Machine-learning estimates, not calculations

tetragonal MnIr(112) grown on cubic aluminum arsenide (100) | ML-r²SCAN+rVV10 (remark: this method failed a lab check: work of separation) | work of separation 2.63 J/m^2
orthorhombic ruthenium diarsenide (001) grown on hexagonal molybdenum disulfide (0001) | ML-r²SCAN+rVV10 | work of separation 0.85 J/m^2
Fm-3m CoSi2(111) on Immm Na2PtO2(001) | ML-r²SCAN+rVV10 (remark: this method failed a lab check: work of separation) | work of separation 0.75 J/m^2
P6/mmm BaAg5(11-21) on Fm-3m Ni(111) | ML-r²SCAN+rVV10 | work of separation 2.37 J/m^2
cubic thorium mononitride (111) grown on cubic strontium sulfide (100) | ML-r²SCAN+rVV10 (remark: this method failed a lab check: work of separation) | work of separation 0.7 J/m^2
cubic LaNi2(111) grown on cubic titanium carbide (100) | ML-r²SCAN+rVV10 | work of separation 2.23 J/m^2
cubic trivanadium silicide (110) grown on cubic Pd16S7(110) | ML-r²SCAN+rVV10 | work of separation 4.64 J/m^2
hexagonal Pd2Ge(10-10) grown on body-centered tetragonal indium(110) | ML-r²SCAN+rVV10 | work of separation 2.36 J/m^2